Machine-learning estimates (not simulated directly)

ML-DFT (r2SCAN) predicts that Ba2Sr6O11F3 (space group P-3m1) has a density of 4.75 g/cc.
ML-r²SCAN+rVV10 gives K2(OH)Cl (space group Cmc21) a density of 2.08 g/cc.
ML-r²SCAN with HSE06 band edges predicts that oxygen-site chlorine in ordered Hf0.75Zr0.25O2 (space group P1) (defect formation energy minimized over growth conditions) (remark: further charges may be stable) has a formation energy in the +1 charge state with the Fermi level at the valence band maximum of -1.79 eV.
ML-DFT (r2SCAN) predicts that the Zr-Au-Sn compound ZrAuSn (space group P6_3mc) has a g(E_F) of 0.391 per eV per atom.
ML-r²SCAN+rVV10 and r²SCAN gives Zn2SnSiSb4 (space group I-4) a polaron binding energy for electrons of 1 meV.
ML-DFT (r2SCAN) gives Be2Mn2Si2C (space group C2/m) a density of 4.41 g/cc.
ML-r²SCAN+U shifted to the HSE06 gap gives Ra6Ni7F26 (radium nickel fluoride) (space group C2/m) a direct absorption onset at α = 1 μm⁻¹ of 6.27 eV.
ML-DFT (r2SCAN) predicts that Ca3PdAl3Si2 (space group P-62m) has an imaginary part of the interband dielectric function at 5 eV of 6.38.
ML-DFT (r2SCAN) gives Ca4ReMoN6 (calcium rhenium molybdenum nitride) (space group I4/mmm) a solar absorptance of an opaque sample of 68.5 %.
ML-DFT (r2SCAN) gives Sr3LaY8Zr8 (space group I4/m) an imaginary part of the interband dielectric function at 0.5 eV of 74.
ML-DFT (r2SCAN) predicts that the Ba-Cu compound Ba3Cu (space group P4/mmm) has a reflectivity at the dip wavelength of 38.0 %.
ML-hybrid DFT (HSE06) predicts that Rb2Sn(SeO4)2 (space group R-3m) has an estimated SOC-corrected band gap of 4.38 eV.
ML-r²SCAN+rVV10 with HSE06 band edges predicts that interstitial copper in Rb2AgNbTe4 (rubidium silver niobium telluride) (space group Fddd) (defect formation energy minimized over growth conditions) (remark: further charges may be stable) has a formation energy in the 0 charge state with the Fermi level at the valence band maximum of 1.40 eV.
ML-DFT (r2SCAN) gives the (100) face of Y-Zr-Al-Ga compound YZrAl2Ga4 (space group Amm2) an azimuthally averaged tensile surface stress of 1.80 N/m.
ML-DFT (r2SCAN) gives ordered Mg0.2Zn0.8S (space group P3m1) a largest energy harvesting figure of merit e_31,f²/ε of 1.13 GPa.
ML-r²SCAN+U shifted to the HSE06 gap predicts that CdMn(CO3)2 (space group R-3) has an ideal PCE at 0.5 μm absorber thickness (direct transitions only) of 0.0 %.